Rough figures, taken from calculations and perturbed at random.

We consider 1L-BiOCl/1L-ZrSeS (remark: this method failed a lab check: barrier for holes), for which the approximate r2SCAN+rVV10 with HSE06 band edges valence-band offset (bottom layer minus the top layer) is about 1.55 eV.
The predicted valence-band offset (bottom layer minus the top layer) for 1L-Mo$_{0.75}$W$_{0.25}$Te$_2$/1L-MgAl$_2$Se$_4$ (remark: this method failed a lab check: barrier for holes), using approximate r2SCAN+rVV10 with HSE06 band edges, is about -0.02 eV.
Method: approximate r2SCAN+rVV10 with HSE06 band edges; property: valence-band offset (bottom layer minus the top layer); structure: InOCl on MoSSe (remark: this method failed a lab check: barrier for holes); value: about 2.7 eV.
In the approximate r2SCAN+rVV10 with HSE06 band edges description of MoSeS on ZrS2 (remark: this method failed a lab check: barrier for holes), the valence-band offset (bottom layer minus the top layer) is about -0.26 eV.
[approximate r2SCAN+rVV10 with HSE06 band edges] The valence-band offset (bottom layer minus the top layer) for 1L-Ca(OH)$_2$/1L-WSe$_2$ (remark: this method failed a lab check: barrier for holes) is about 0.86 eV.
